Estimates for ideal, clean interfaces

Within estimated r2SCAN+rVV10, Nb3S4(10-10) (P6_3/m) grown on V(100) (Im-3m) is found to have a work of separation of 2.79 J/m². Hf2Si(001) (I4/mcm) grown on FeRh(110) (Pm-3m) was studied in estimated r2SCAN+rVV10, where its work of separation equals 3.86 J/m². ZrTe2(0001) (P-3m1) grown on Nb2Se3(10-1) (P2_1/m) was studied in estimated r2SCAN+rVV10, where its work of separation equals 0.33 J/m². Rh(001)/Si-terminated X1 oxyorthosilicate-type La2SiO5(010) was studied in estimated r2SCAN+rVV10 (remark: this method failed a lab check: a work of adhesion's change between two substrates), where its work of separation equals 1.18 J/m². YCu5(0001) (P6/mmm) grown on Mg2Sn(111) (Fm-3m) was studied in estimated r2SCAN+rVV10 (remark: this method failed a lab check: work of separation), where its work of separation equals 2.28 J/m². YGe3(001) (Cmcm) grown on CaMg2Bi2(0001) (P-3m1) was studied in estimated r2SCAN+rVV10 (remark: this method failed a lab check: work of separation), where its work of separation equals 1.06 J/m². PtSe2(0001) (P-3m1) grown on GdScO3(110) (Pnma) was studied in estimated r2SCAN+rVV10 (remark: this method failed a lab check: work of separation), where its work of separation equals 0.47 J/m². AlGaN2(010) (Pmc2_1) [wurtzite (10-10)] grown on K3Bi(0001) (P6_3/mmc) was studied in estimated r2SCAN+rVV10, where its work of separation equals 1.1 J/m².